Approximate values: calculated results with some random noise added.

Approximate hybrid DFT (HSE06) | the Cl interstitial at the interface between Ge and the Si(001) substrate (1.69 x 10^14 cm^-2) (remark: another sort of site lies lower) | segregation energy (from the interior of Si) | about -0.1 eV
The entry for Br_i at the Si0.75Ge0.25/Si(001) heterointerface (0.84 x 10^14 cm^-2) (remark: the alloy is an ordered stand-in) records the approximate DFT (r2SCAN) segregation energy (from the interior of Si0.75Ge0.25) as -0.04 eV.
Going by approximate hybrid DFT (HSE06), the segregation energy (from the interior of Si0.5Ge0.5) for S incorporated on Ge or Si sites at the boundary between the Si0.5Ge0.5 layer and the underlying Si(001) (1.69 x 10^14 cm^-2) (remark: the alloy is an ordered stand-in) should be about -0.01 eV.
Our approximate DFT (r2SCAN) estimate of the segregation energy (from the interior of Ge) for substitutional Bi on Ge or Si sites at the Ge/Si0.25Ge0.75(001) interface (0.79 x 10^14 cm^-2) (remark: the alloy is an ordered stand-in) is 0.07 eV.
Estimated segregation energy (from the interior of Si) for Sn incorporated on Ge or Si sites at the boundary between the Si0.5Ge0.5 layer and the underlying Si(110) (1.19 x 10^14 cm^-2) (remark: the alloy is an ordered stand-in) (approximate hybrid DFT (HSE06)): -0.1 eV.
As for the Si-on-Al or Si-on-Ga substitutional defect at the interface of Al0.5Ga0.5As on (001) GaAs (1.56 x 10^14 cm^-2), the segregation energy (from the interior of Al0.5Ga0.5As) with approximate DFT (r2SCAN) comes out at 0.07 eV.
The segregation energy (from the interior of Si) for Pb in place of Ge or Si at the interface of Si0.5Ge0.5 on Si(001) (1.69×10¹⁴ per cm²) (remark: the alloy is an ordered stand-in), according to approximate hybrid DFT (HSE06), is about -0.09 eV.
Applied to substitutional S on the N site at the In0.25Ga0.75N/GaN(0001) interface (2.85 x 10^14 cm^-2), approximate DFT (r2SCAN) gives the segregation energy (from the interior of In0.25Ga0.75N) as about -0.16 eV.
Going by approximate DFT (r2SCAN), the segregation energy (from the interior of Si) for H as an interstitial at the interface of Si0.5Ge0.5 on Si(001) (1.69×10¹⁴ per cm²) (remark: the alloy is an ordered stand-in) should be -0.06 eV.
Evaluating the segregation energy (from the interior of Si) for Be incorporated on Ge or Si sites at the boundary between the Si0.75Ge0.25 layer and the underlying Si(001) (1.69 x 10^14 cm^-2) (remark: the alloy is an ordered stand-in) with approximate DFT (r2SCAN) gives about -0.3 eV.
